FeIrPd2 [P4/mmm] was studied in ML-DFT-r2SCAN, where its electronic DOS at the Fermi energy equals 0.676 per eV per atom.
Within ML-DFT-r2SCAN, monoclinic Co4In3Si4 [#12] is found to have an electronic DOS at the Fermi energy of 0.335 per eV per atom.
orthorhombic MgSrHf3 [#65] was studied in ML-DFT-r2SCAN, where its electronic DOS at the Fermi energy equals 0.77 per eV per atom.
orthorhombic NiCoIn [#74] was studied in ML-DFT-r2SCAN, where its electronic DOS at the Fermi energy equals 0.556 per eV per atom.
Within ML-DFT-r2SCAN, hexagonal Sn2HgFe [#187] is found to have an electronic DOS at the Fermi energy of 0.501 per eV per atom.
cubic IrCr4Al2Ta2Mg2 [#225] was studied in ML-DFT-r2SCAN, where its electronic DOS at the Fermi energy equals 0.357 per eV per atom.
Within ML-DFT-r2SCAN, tetragonal Ni4ZrSc3 [#139] is found to have an electronic DOS at the Fermi energy of 0.72 per eV per atom.
Within ML-DFT-r2SCAN, La3RhZn3 [C2/m] is found to have an electronic DOS at the Fermi energy of 0.81 per eV per atom.